Surrogate-model predictions

Calculations on Te on Si's site next to interstitial Co in diamond cubic Si [Fd-3m] with ML-HSE06 yield an energy gain upon Te_Si(0) + Co_i(+1) → Te_Si–Co_i(+1) of 0.45 eV.
Calculations on C on O's site next to F on O's site in cassiterite (SnO2) with ML-estimated HSE06 yield a complex binding energy, C_O(-1) + F_O(+1) → C_O–F_O(0) of 0.72 eV.
With surrogate HSE06, we obtain for a Li_Ga substitution beside bromine in place of one oxygen atom in β-Ga2O3 a binding energy of the +2 complex of 1.17 eV.
Calculations on Sc substituting for Hf beside a Mo_Hf substitution in HfSiO4 [I41/amd] with ML-predicted HSE06 yield a fixed-charge binding energy (q = +1) of 0.56 eV.
With estimated HSE06, we obtain for the In_Cd-Ta_Cd complex in zinc-blende CdTe [F-43m] a binding energy (positive if they attract) (between neutral defects) of -0.19 eV.
With estimated HSE06, we obtain for an interstitial Ni atom as a nearest neighbour of the Ta-on-W substitution in 2H-WS2 [P63/mmc] a binding energy of the -1 complex of 0.09 eV.
Calculations on Sb on C's site next to Si on C's site in C [Fd-3m] with ML-HSE06 yield a binding energy (positive if they attract) (Fermi level at the conduction band's bottom) of -2.01 eV.
Calculations on C on Ga's site next to Si on Ga's site in CuAu-I ordered InGaAs2 [P-4m2] (an ordered alloy) with estimated HSE06 yield a binding energy (positive if they attract) (between neutral defects) of -0.24 eV.
With surrogate HSE06, we obtain for the Bi_Ge-Ti_Ge complex in Ge-I a binding energy (positive if they attract) (Bi_Ge(+1) + Ti_Ge(0) → Bi_Ge–Ti_Ge(+1)) of 0.14 eV.
With ML-predicted HSE06, we obtain for Na at a C site paired with a Sb_Si substitution in 4H-SiC [P63mc] a binding energy of the complex formed via Na_C(+1) + Sb_Si(+1) → Na_C–Sb_Si(+2) of 0.41 eV.
Calculations on substitutional Te on the N site paired with one Be atom in place of a host Ga atom at nearest-neighbour distance in wurtzite GaN [P63mc] with estimated HSE06 yield a binding energy (positive if they attract) (Fermi level at mid-gap) of 1.55 eV.
Calculations on the F_O substitutional defect and an interstitial Ni atom on neighbouring sites in rutile GeO2 with surrogate HSE06 yield a charge-neutral pair binding energy of 0.32 eV.
With ML-estimated HSE06, we obtain for In on the Zr site paired with interstitial Na in Hf0.5Zr0.5O2 in hafnia's polar orthorhombic form, with Hf and Zr in alternate (001) planes a neutral binding energy of 5.05 eV.
With ML-predicted HSE06, we obtain for a nearest-neighbor pair of a H_i interstitial and a Zr atom occupying a Hf site in polar orthorhombic HfO2 a fixed-charge binding energy for Zr_Hf(0) + H_i(+1) → Zr_Hf–H_i(+1) of -0.02 eV.
Calculations on potassium incorporated on the gallium sublattice neighboring a vanadium interstitial in cubic gallium(III) antimonide with estimated HSE yield a pair binding energy for neutral defects (positive means attraction) of 1.04 eV.
Calculations on Ca on Zn's site next to Mg on Zn's site in InGaZnO4 [P2/m] (an ordered alloy) with ML-predicted HSE06 yield a binding energy of the +1 complex of 0.04 eV.
With ML-HSE06, we obtain for Be on B's site next to interstitial F in h-BN [P63/mmc] an association energy for Be_B(-1) + F_i(-1) → Be_B–F_i(-2) of -0.56 eV.
With ML-predicted HSE06, we obtain for a nearest-neighbor pair of interstitial H and Ti in place of one La atom in hexagonal La2O3 a binding energy (positive if they attract) (Ti_La(+1) + H_i(-1) → Ti_La–H_i(0)) of 0.69 eV.
Calculations on the Ca_In-Ti_In pair in bixbyite In2O3 [Ia-3] with surrogate HSE06 yield a fixed-charge binding energy (q = +2) of 0.08 eV.
With surrogate HSE06, we obtain for a complex of Zn substituting for Si and an extra, interstitial O atom in β-Si3N4 an equilibrium binding energy at the conduction band's bottom of -1.38 eV.
Calculations on a complex of interstitial Be and interstitial H in zinc-blende SiGe [F-43m] (an ordered alloy) with surrogate HSE06 yield a fixed-charge binding energy (q = -1) of 0.62 eV.
Calculations on the nearest-neighbour pair of Ga occupying one Si site and Ba on the Si sublattice in alpha-quartz SiO2 with ML-HSE06 yield a binding energy (positive if they attract) (between neutral defects) of 1.96 eV.
With ML-predicted HSE06, we obtain for Re on the Al site beside a Ga atom occupying an Al site in zinc-blende AlAs a neutral complex dissociation energy of 0.07 eV.
With ML-estimated HSE06, we obtain for the Li_Al-Mn_i complex in wurtzite AlN a reaction energy gain for Li_Al(-2) + Mn_i(0) → Li_Al–Mn_i(-2) of 0.7 eV.